Surrogate-model predictions

Calculations on a nearest-neighbor pair of tungsten at a hafnium site and carbon at an oxygen site in monoclinic HfO2 with surrogate HSE06 yield a neutral-state association energy of 3.41 eV.
With ML-predicted HSE06, we obtain for the P_Ga-Li_i complex in wurtzite GaN an energy lowering upon pairing, P_Ga(+2) + Li_i(+1) → P_Ga–Li_i(+3) of -0.9 eV.